Approximate values from a learned model for materials that may not exist (not simulated directly)

ML-r2SCAN run on RuGa on Si(111) finished: areal energy density of the interface = -0.05 J/m2
ML-r²SCAN+rVV10 run on tetragonal AgReO2F4 [#113] finished: electron effective mass = 17.6 m₀
ML-r2SCAN run on triclinic Ti8RuPd3 [#1] finished: shear elastic modulus = 63 GPa
ML-r²SCAN+rVV10 run on Fe(110) on RuO2(101) (rutile structure) (remark: this method failed a lab check) finished: interfacial work of separation = 3.64 J/m2
ML-HSE06 on a learned potential's paths run on orthorhombic SrO [#57], v_Sr migration, ion charge: 2, path: the easiest finished: E_m = 1.09 eV
ML-r2SCAN run on amorphous Al64La23As8Ti5 oxide (remark: a learned potential made the glass) finished: estimated electronic gap counting tail states = 3.67 eV
ML-r²SCAN0 run on V2SiGeW4O21 [P2/m] finished: optical permittivity ε_opt = 4.41
ML-r²SCAN+rVV10 run on AgMg (110)/Mg-terminated KMgF3 (001) interface (remark: this method failed a lab check) finished: interfacial work of separation = 0.55 J/m2
ML-r2SCAN run on orthorhombic Mn2B4Pd6Pt9 [#67] finished: bulk modulus B_0 = 211 GPa
an ML model of a learned potential run on a-Si0.87Al0.13O1.049N0.59 finished: density = 2.63 g cm⁻³
ML-r²SCAN+rVV10 run on hexagonal Al2SeTe2 [#186] (remark: without LO-TO splitting) finished: highest optical phonon frequency at Γ = 412 cm^-1
ML-r2SCAN run on (023)-oriented orthorhombic Ca3Zn surface [#63] finished: workfunction = 2.83 eV
ML-r²SCAN+rVV10 run on monoclinic In2SiS5 [#7], calculated at 300 K finished: κ_lat without phonon-isotope scattering = 1.90 W/(m·K)
ML-HSE06 run on Ca2SnO4 [Pbam], Tm on Ca's site (remark: further charges may be stable; 4f levels left out) finished: (+/0) thermodynamic transition level above the valence band edge = 4.48 eV
ML-r²SCAN+rVV10 run on Cu (111)/rutile-type SiO2 (110) interface (remark: this method failed a lab check) finished: interfacial work of separation = 0.85 J/m2
ML-PBEsol run on monoclinic LiTiVSe4 [#8] finished: E_form = -1.04 eV atom⁻¹
ML-r2SCAN run on (100)-oriented orthorhombic BaCaSi surface [#62], from the bulk band edges finished: E_vac − E_VBM = 1.96 eV
ML-RPBE run on (001)-oriented orthorhombic W4ScRh3 surface [#47] finished: CH3 adsorption energy (RPBE) = 0.35 eV
ML-r2SCAN run on (010)-oriented monoclinic Y2HfIr3 surface [#7] finished: surface formation energy = 1.64 J/m2
ML-r2SCAN run on (010)-oriented triclinic YMoO4 surface [#2] finished: surface formation energy = 0.92 J/m2
ML-r2SCAN run on LiBaLaS3 [Cmcm] finished: m_h = 1.56 m₀
ML-r²SCAN+rVV10 run on single-layer PdS2 on an Y (0001) electrode finished: energy per unit area to separate the interface into unrelaxed slabs = 6.06 J/m2
ML-r²SCAN+rVV10 run on Rh (001)/C-terminated Ti3AlC (001) interface (remark: this method failed a lab check) finished: interfacial work of separation = 5.22 J/m2
ML-r²SCAN on a learned potential's paths run on V7CrB16 [P3m1], B migration by the vacancy mechanism, path: the easiest finished: E_m = 1.27 eV
ML-r2SCAN run on a-In17Sn10Se73 (remark: a learned potential made the glass) finished: dielectric constant κ (static) = 16.3
ML-HSE06 run on Al2GeSe [I-42d], N on Se's site (remark: further charges may be stable) finished: (0/-) thermodynamic transition level above the valence band edge = 0.03 eV
ML-r²SCAN+rVV10 with HSE06 band edges run on CuPd (110)/CaTiO3 (001) interface finished: electron Schottky barrier = 0.56 eV
ML-r²SCAN+D3 run on a-As53Si17Se20S10 (remark: a learned potential made the glass) finished: energy of formation (E_form) = -0.09 eV atom⁻¹
ML-r2SCAN run on amorphous 56HfO2–31.1SiO2–9.3SrO–3.6B2O3 (mol%) (remark: a learned potential made the glass) finished: dielectric constant κ (static) = 11.5
ML-r²SCAN+rVV10 run on Ag2Pt3HfSe6 [P-3m1] finished: shear elastic modulus = 22.8 GPa
ML-r²SCAN+rVV10 run on LiMgAgZnAs2 [P-4m2], (100) surface, from the bulk band edges finished: E_vac − E_VBM = 4.14 eV
ML-r²SCAN+rVV10 with HSE06 band edges run on Pd(001) on ZnF2(110) (rutile structure) finished: electron Schottky barrier = 1.85 eV